Neural-network predictions for materials that may not exist (not simulated directly).

With an ML model of the study of a defect (r²SCAN, against HSE06's band edges, with one trapped carrier's self-interaction removed), we obtain for Al(Mg) in ZnMg3O4 in Cm (remark: further charges may be stable) a formation energy of the defect with the Fermi level at mid-gap, under growth conditions that favour it of -0.98 eV.
With an ML model of the study of a defect (r²SCAN, against HSE06's band edges), we obtain for Cu(i) in BeYPO in R-3m (remark: further charges may be stable) a formation energy of the defect with the Fermi level at mid-gap, under growth conditions that favour it of 1.88 eV.
With ML-r²SCAN with HSE06 band edges, we obtain for In(Ag) in MgAg2GeO4 in Pc (in the growth limit that most favours this defect) (remark: further charges may be stable) a formation energy for EF in the middle of the band gap of 0.84 eV.
Calculations on C(i) in ZrS3 in Cmcm (in the growth limit that most favours this defect) with ML-r²SCAN+rVV10 with HSE06 band edges (remark: further charges may be stable) yield a formation energy for EF in the middle of the band gap of 2.93 eV.
With ML-r²SCAN with HSE06 band edges, we obtain for C(O) in Sc3LuO6 in Ia-3 (in the growth limit that most favours this defect) (remark: further charges may be stable) a formation energy for EF in the middle of the band gap of 3.65 eV.
Calculations on Ag(Si) in BaSi2 in Pnma (in the growth limit that most favours this defect) with ML-r²SCAN with HSE06 band edges (remark: further charges may be stable) yield a formation energy for EF in the middle of the band gap of 1.20 eV.
Calculations on P(S) in GeAsS in Pnna (in the growth limit that most favours this defect) with ML-r²SCAN+rVV10 with HSE06 band edges (remark: further charges may be stable) yield a formation energy for EF in the middle of the band gap of 1.01 eV.
Calculations on Rh(V) in V2Mg3O8 in Cmce with an ML model of the study of a defect (r²SCAN, against HSE06's band edges) (remark: further charges may be stable) yield a formation energy of the defect with the Fermi level at mid-gap, under growth conditions that favour it of 2.59 eV.
Calculations on N(i) in CaSiO3 in C2/c with an ML model of the study of a defect (r²SCAN, against HSE06's band edges) (remark: further charges may be stable) yield a formation energy of the defect with the Fermi level at mid-gap, under growth conditions that favour it of 4.82 eV.
Calculations on F(O) in Zr4Ba2O9F2 in C2/m (in the growth limit that most favours this defect) with ML-r²SCAN with HSE06 band edges (remark: further charges may be stable) yield a formation energy for EF in the middle of the band gap of -1.34 eV.
Calculations on Li(i) in NdSI in R-3m with an ML model of the study of a defect (r²SCAN+rVV10, against HSE06's band edges) (remark: further charges may be stable) yield a formation energy of the defect with the Fermi level at mid-gap, under growth conditions that favour it of -0.78 eV.
Calculations on V(Te) in BaTe in Fm-3m (in the growth limit that most favours this defect) with ML-r²SCAN+rVV10 with HSE06 band edges (remark: further charges may be stable) yield a formation energy for EF in the middle of the band gap of -0.65 eV.
Calculations on V(S) in PaAcPb2S6 in R3 (in the growth limit that most favours this defect) with ML-r²SCAN+rVV10 with HSE06 band edges (remark: further charges may be stable) yield a formation energy for EF in the middle of the band gap of 1.48 eV.
With an ML model of the study of a defect (r²SCAN+rVV10, against HSE06's band edges), we obtain for Mg(i) in HgAg2GeTeSe3 in Cm (remark: further charges may be stable) a formation energy of the defect with the Fermi level at mid-gap, under growth conditions that favour it of 1.30 eV.
With ML-r²SCAN with HSE06 band edges, we obtain for Ge(B) in Na2RbBO3 in Pmmn (in the growth limit that most favours this defect) (remark: further charges may be stable) a formation energy for EF in the middle of the band gap of 1.73 eV.
With ML-r²SCAN+rVV10 with HSE06 band edges, we obtain for As(Te) in MgBaTe2 in Pnma (in the growth limit that most favours this defect) (remark: further charges may be stable) a formation energy for EF in the middle of the band gap of 0.65 eV.
With an ML model of the study of a defect (r²SCAN, against HSE06's band edges), we obtain for Sc(Ta) in TaLaO4 in P2_1/c (remark: further charges may be stable) a formation energy of the defect with the Fermi level at mid-gap, under growth conditions that favour it of 0.25 eV.
With ML-r²SCAN+rVV10 with HSE06 band edges, we obtain for O(Cl) in PdCs2Cl4 in P4/mmm (in the growth limit that most favours this defect) (remark: further charges may be stable) a formation energy for EF in the middle of the band gap of 2.08 eV.
Calculations on Co(Al) in Al4BaO7 in Pmn2_1 (in the growth limit that most favours this defect) with ML-r²SCAN with HSE06 band edges (remark: further charges may be stable) yield a formation energy for EF in the middle of the band gap of 0.73 eV.
With ML-r²SCAN+rVV10 with HSE06 band edges, we obtain for In(Cd) in CdAg2SiSe3S in Cm (in the growth limit that most favours this defect) (remark: further charges may be stable) a formation energy for EF in the middle of the band gap of 0.48 eV.
With an ML model of the study of a defect (r²SCAN+rVV10, against HSE06's band edges), we obtain for interstitial H in PbS in Cmcm (remark: further charges may be stable) a formation energy of the defect with the Fermi level at mid-gap, under growth conditions that favour it of 1.20 eV.
Calculations on Y(Mg) in MgTlYF6 in P4_2nm (in the growth limit that most favours this defect) with ML-r²SCAN with HSE06 band edges (remark: further charges may be stable) yield a formation energy for EF in the middle of the band gap of 1.04 eV.
With ML-r²SCAN with HSE06 band edges, we obtain for N on O's site in AlVO4 in P3121 (in the growth that favours it most) (remark: further charges may be stable) a formation energy for EF in the middle of the band gap of 4.26 eV.
Calculations on Cd(i) in CdHgS2 in P-4m2 (in the growth limit that most favours this defect) with ML-r²SCAN+rVV10 with HSE06 band edges (remark: further charges may be stable) yield a formation energy for EF in the middle of the band gap of 0.90 eV.
With ML-r²SCAN+rVV10 with HSE06 band edges, we obtain for Er on Y's site in Ba2YGaTe5 in Cmc21 (in the growth that favours it most) (remark: further charges may be stable) a formation energy for EF in the middle of the band gap of 0.01 eV.
With ML-r²SCAN+rVV10 with HSE06 band edges, we obtain for Sc(i) in MgSc2S4 in Fd-3m (in the growth limit that most favours this defect) (remark: further charges may be stable) a formation energy for EF in the middle of the band gap of -0.33 eV.
With an ML model of the study of a defect (r²SCAN, against HSE06's band edges), we obtain for interstitial Li in AgCu2PS4 in Pmn21 (remark: further charges may be stable) a formation energy of the defect with the Fermi level at mid-gap, under growth conditions that favour it of 1.62 eV.
With ML-r²SCAN+rVV10 with HSE06 band edges, we obtain for C(S) in SbPS4 in P-1 (in the growth limit that most favours this defect) (remark: further charges may be stable) a formation energy for EF in the middle of the band gap of 2.86 eV.
With ML-r²SCAN with HSE06 band edges, we obtain for Li(Be) in BeZn3Se4 in P-43m (in the growth limit that most favours this defect) (remark: further charges may be stable) a formation energy for EF in the middle of the band gap of -0.30 eV.
Calculations on Ca on Na's site in NaRhTe2 in R-3m (in the growth that favours it most) with ML-r²SCAN with HSE06 band edges (remark: further charges may be stable) yield a formation energy for EF in the middle of the band gap of 0.42 eV.
With ML-r²SCAN with HSE06 band edges, we obtain for F(O) in GaCuO2 in R-3m (in the growth limit that most favours this defect) (remark: further charges may be stable) a formation energy for EF in the middle of the band gap of 1.65 eV.
Calculations on Cr(Cu) in tetragonal chalcocite (Cu2S) (in the growth limit that most favours this defect) with ML-r²SCAN with HSE06 band edges (remark: further charges may be stable) yield a formation energy for EF in the middle of the band gap of 1.90 eV.